Estimated by a model fitted to DFT

4H-SiC, In at a site normally held by C in the first coordination shell of an interstitial F atom; ML-estimated HSE06; pair binding energy (In_C(+1) + F_i(-1) → In_C–F_i(0)) 1.58 eV
wurtzite GaN, Si on the Ga site next to a Li interstitial; surrogate HSE06; binding energy (positive if they attract) (Si_Ga(+1) + Li_i(+1) → Si_Ga–Li_i(+2)) -0.5 eV
bulk hexagonal BN, Al_B-Ga_B pair; surrogate HSE06; binding energy, neutral complex from neutral partners -0.1 eV
cubic BAs [F-43m], Co at an interstitial site as a nearest neighbour of Mo substituting for B; ML-estimated HSE06; binding energy for E_F pinned at mid-gap 0.3 eV
Hf0.5Zr0.5O2 in hafnia's polar orthorhombic form, with Hf and Zr in alternate (001) planes, As_Hf-S_O pair; ML-HSE06; neutral complex dissociation energy 1.1 eV
monoclinic HfO2 [P21/c], Na_Hf-F_i complex; ML-HSE06; reaction energy gain for Na_Hf(-1) + F_i(-1) → Na_Hf–F_i(-2) 1.63 eV
zinc-blende AlAs, Sr substituting for Al beside F substituting for As; ML-HSE06; neutral complex dissociation energy 2.48 eV
rhombohedral LaAlO3, Re on Al's site next to Sr on La's site; ML-predicted HSE06; binding energy (positive if they attract) (Re_Al(0) + Sr_La(-1) → Re_Al–Sr_La(-1)) 0.11 eV
α-quartz SiO2, C_Si substitutional defect adjacent to a single Cu atom replacing Si; estimated HSE06; binding energy for C_Si(0) + Cu_Si(-3) → C_Si–Cu_Si(-3) 0.77 eV
hexagonal La2O3, first-neighbour pair formed by C occupying one O site and the O monovacancy; surrogate HSE06; fixed-charge binding energy (q = +4) 0 eV
hafnon, HfSiO4, aluminum in place of one hafnium atom paired with a Sr_Hf substitution; ML-predicted HSE06; neutral-state association energy 1.16 eV
crystalline InGaZnO4, with Ga and Zn ordered in rows, Se_O-V_O pair; ML-HSE06; binding energy (positive if they attract) (Se_O(0) + v_O(+2) → Se_O–v_O(+2)) 0.54 eV
cubic diamond (C), O replacing a C atom paired with a K interstitial; ML-predicted HSE06; binding energy (positive if they attract) (between neutral defects) 4.63 eV
cuprite (Cu2O), nearest-neighbour pair of Zn on the Cu sublattice and substitutional Mn on the Cu site; ML-estimated HSE06; reaction energy gain for Mn_Cu(+1) + Zn_Cu(+1) → Mn_Cu–Zn_Cu(+2) -0.23 eV
diamond cubic Si [Fd-3m], complex of a single Cu interstitial and substitutional Cu on the Si site at nearest-neighbour separation; ML-estimated HSE06; energy released by the reaction Cu_Si(0) + Cu_i(+1) → Cu_Si–Cu_i(+1) 0.71 eV
zinc-blende SiGe, one As atom in place of a host Si atom paired with the Pd-on-Si substitution at nearest-neighbour distance, an ordered alloy; ML-HSE06; complex binding energy for total charge -1 0.55 eV